Values estimated by a neural network for known or invented materials.

We ran ML-r2SCAN with HSE06 band edges on La on Ca's site in Ca4YO(BO3)3 (space group Cm) (in the growth that favours it most) (remark: further charges may be stable) and found that its formation energy with Fermi level in mid gap is -0.56 eV.
We ran an ML model of the study of a defect (r2SCAN, against HSE06's band edges) on a Ca substitutional on Ag in monoclinic Ag2CdSiTeS3 (space group Cm, #8) (remark: further charges may be stable) and found that its defect's formation energy in mid-gap, under the growth that favours it is 1.21 eV.
When a H interstitial in CuAu-ordered copper aluminium disulphide (at the chemical potential limit most favorable to the defect) is calculated with ML-r2SCAN with HSE06 band edges (remark: further charges may be stable), the formation energy with Fermi level in mid gap is 1.83 eV.
We ran ML-r2SCAN with HSE06 band edges on O vacancy in Sn5Sr8O22 (space group P63/m) (in the growth that favours it most) (remark: further charges may be stable) and found that its formation energy with Fermi level in mid gap is 0.26 eV.
We ran an ML model of the study of a defect (r2SCAN, against HSE06's band edges, with one trapped carrier's self-interaction removed) on a Cu interstitial in triclinic Ge5Si11 (space group P1, #1) (remark: further charges may be stable) and found that its defect's formation energy in mid-gap, under the growth that favours it is 1.54 eV.
We ran ML-r2SCAN with HSE06 band edges on a vacancy on the O sublattice in trigonal H26C16SN4O7 (space group P-3m1, #164) (at the chemical potential limit most favorable to the defect) (remark: further charges may be stable) and found that its formation energy with Fermi level in mid gap is 0.97 eV.
We ran an ML model of the study of a defect (r2SCAN, against HSE06's band edges) on a Se interstitial in monoclinic Sr5GeP2 (space group C2, #5) (remark: further charges may be stable) and found that its defect's formation energy in mid-gap, under the growth that favours it is 1.76 eV.
When Cl on O's site in CaSiO3 (space group P21/c) (in the growth that favours it most) is calculated with ML-r2SCAN with HSE06 band edges (remark: further charges may be stable), the formation energy with Fermi level in mid gap is 1.29 eV.
When a Be-on-Ge antisite in triclinic Be3GeTe5 (space group P1, #1) (at the chemical potential limit most favorable to the defect) is calculated with ML-r2SCAN with HSE06 band edges (remark: further charges may be stable), the formation energy with Fermi level in mid gap is 0.41 eV.
When an O substitutional on S in tetragonal AgHg2GaS4 (space group I-42m, #121) (at the chemical potential limit most favorable to the defect) is calculated with ML-r2SCAN with HSE06 band edges (remark: further charges may be stable), the formation energy with Fermi level in mid gap is 0.94 eV.
We ran ML-r2SCAN with HSE06 band edges on a vacancy on the Rb sublattice in tetragonal RbAgO (space group I4/mmm, #139) (at the chemical potential limit most favorable to the defect) (remark: further charges may be stable) and found that its formation energy with Fermi level in mid gap is 1.31 eV.
When Mg on Ga's site in BaGa2Ge2O8 (space group P21/c) (in the growth that favours it most) is calculated with ML-r2SCAN with HSE06 band edges (remark: further charges may be stable), the formation energy with Fermi level in mid gap is 1.18 eV.